Machine-learning estimates, not calculations

A single Zr atom replacing Si in the first coordination shell of La occupying one Si site in HfSiO4 in I41/amd was studied in ML-HSE06 (remark: shallow levels aren't counted), where its transition level below conduction band (0/-1) equals 5.67 eV.

Within estimated HSE06, a V_C vacancy beside Pt at a C site in 4H-SiC in P63mc (remark: shallow levels aren't counted) is found to have a +3/+2 level, VBM-referenced of 0.36 eV.

A nearest-neighbor pair of P substituting for As and Be on the Ga site in In0.5Ga0.5As, with In and Ga in alternate (001) planes (the real alloy is mostly random) was studied in surrogate HSE06, where its binding energy in the neutral charge state equals -0.02 eV.

Within ML-predicted HSE06, the Li_i defect next to an extra Li atom between lattice sites in silicon is found to have an energy released by the reaction Li_i(+1) + Li_i(+1) + 2 e⁻ → Li_i–Li_i(0) of -0.03 eV.

Te on O's site next to interstitial O in rutile GeO2 was studied in surrogate HSE06, where its pair binding energy (Te_O(0) + O_i(0) → Te_O–O_i(0)) equals 0.53 eV.

Within estimated HSE06, the Ga_O-Ta_Zn pair in wurtzite ZnO is found to have a reaction energy gain for Ga_O(+3) + Ta_Zn(+3) → Ga_O–Ta_Zn(+6) of -2.36 eV.

The Se-on-O substitution paired with F occupying one O site at nearest-neighbour distance in α-quartz SiO2 in P3221 was studied in ML-predicted HSE06, where its neutral binding energy equals 0.64 eV.

Interstitial As atoms [+5] in HfO2 (monoclinic) was studied in ML-predicted r2SCAN, where its migration barrier equals 2.77 eV.

Within surrogate HSE06, K on the Ga sublattice with Te at a site normally held by N as its nearest neighbour in wurtzite GaN (remark: shallow levels aren't counted) is found to have a +3/+1 charge-state transition energy above the VBM of 0.54 eV.

Within ML-predicted HSE06, the Na_Cu substitutional defect in the first coordination shell of As substituting for Cu in cuprite (Cu2O) is found to have a binding energy for As_Cu(0) + Na_Cu(0) → As_Cu–Na_Cu(0) of 0.23 eV.

Within ML-estimated HSE06, Al on Mg's site next to Hf on Mg's site in MgO in Fm-3m (remark: shallow levels aren't counted) is found to have a (+1/0) level measured from the valence band maximum of 6.36 eV.

Within ML-predicted HSE06, a complex of C at a site normally held by Ga and substitutional Zr on the Ga site at nearest-neighbour separation in monoclinic Ga2O3 is found to have a binding energy of the complex formed via C_Ga(+1) + Zr_Ga(+1) → C_Ga–Zr_Ga(+2) of 0.06 eV.

The nearest-neighbour pair of Li occupying one Ga site and Sn on the Ga sublattice in zinc-blende GaAs was studied in surrogate HSE06 (remark: shallow levels aren't counted), where its 0/-1 level relative to the VBM equals 0.05 eV.

The Ba_Al-Li_Al complex in alpha-Al2O3 in R-3c was studied in ML-estimated HSE06 (remark: shallow levels aren't counted), where its -1/-2 level, VBM-referenced equals 2.28 eV.

Within ML-estimated HSE06, P on Si's site next to interstitial Li in zircon-type ZrSiO4 (remark: shallow levels aren't counted) is found to have a location of ε(+2/0) above the valence band edge of 4.85 eV.

Within estimated HSE06, the 1NN complex of substitutional Ca on the Ti site with the Zr_Ti substitutional defect in rutile TiO2 in P42/mnm (remark: shallow levels aren't counted) is found to have a 0/-2 transition level relative to the CBM (downward) of 2.83 eV.

Within surrogate HSE06, Se on O's site next to interstitial La in rhombohedral LaAlO3 is found to have a complex binding energy, Se_O(0) + La_i(+3) → Se_O–La_i(+3) of 0.47 eV.

The 1NN complex of an interstitial O atom with Lu occupying one Zr site in monoclinic ZrO2 was studied in ML-estimated HSE06 (remark: shallow levels aren't counted), where its E(+2/+1) − E_VBM equals 0.43 eV.

The Ca_Zr-W_Hf complex in Hf0.5Zr0.5O2 in hafnia's polar orthorhombic form, with Hf and Zr in alternate (001) planes was studied in ML-estimated HSE06 (remark: shallow levels aren't counted), where its +2/0 ionization level above the VBM equals 0.87 eV.

Within estimated HSE06, interstitial Co next to interstitial N in 2H-MoS2 in P63/mmc (remark: shallow levels aren't counted) is found to have a ε(+1/0) − E_V of 0.29 eV.

Within ML-predicted HSE06, the Zr-on-In substitution and Sr on the Ga sublattice on neighbouring sites in InGaZnO4 in P2/m (an ordered alloy) is found to have a binding energy (positive if they attract) (Sr_Ga(-1) + Zr_In(+1) → Sr_Ga–Zr_In(0)) of 0.42 eV.

The V_Ge-Be_i pair in diamond-cubic Ge was studied in ML-predicted HSE06 (remark: shallow levels aren't counted), where its transition level above valence band (-1/-2) equals 0.32 eV.

Within ML-predicted r2SCAN, interstitially diffusing Ba in charge state +2 in bixbyite Y2O3 is found to have a migration barrier of 1.85 eV.

Within surrogate r2SCAN, interstitial Mo diffusion in CaF2 in Fm-3m (fluorite-type, charge +1) is found to have a hopping barrier for long-range diffusion of 1.67 eV.